Rough figures, taken from calculations and perturbed at random

With approximate HSE06, we obtain for the Sb vacancy in zinc-blende GaSb (remark: v_Sb(-1) can rearrange into a lower defect; v_Sb(-2) can rearrange into a lower defect; v_Sb can rearrange into a lower defect; at or just beyond a band edge in HSE06) a ε(-1/-2) measured down from the conduction band edge of 0.43 eV.